Learned estimates of DFT results for possibly hypothetical materials (not calculations).

We ran ML-r²SCAN on monoclinic Sn2Au7Ga3 (P2/m) and found that its reflectivity at 550 nm is 73.7 %.
We ran ML-r²SCAN on tetragonal La4HfAg2PdRh12 (P4/mmm) and found that its reflectivity at 550 nm is 53.1 %.
We ran ML-r2SCAN+rVV10 on Au2GaSnTe4 (I-42m) and found that its reflectivity at 550 nm is 33.5 %.
We ran ML-r²SCAN on orthorhombic Hf6AlZn24Ni (Ama2) and found that its reflectivity at 550 nm is 56.5 %.
We ran ML-r²SCAN on trigonal ScCuHIr (P3) and found that its reflectivity at 550 nm is 52.5 %.
When hexagonal CaYFe (P6_3/mmc) is calculated with ML-r²SCAN, the reflectivity at 550 nm is 52.2 %.
When tetragonal Ti9SnNi2 (P4/mmm) is calculated with ML-r²SCAN, the reflectivity at 550 nm is 52.6 %.
We ran ML-r²SCAN on Mg2CuNiSn2 (Pnma) and found that its reflectivity at 550 nm is 46.0 %.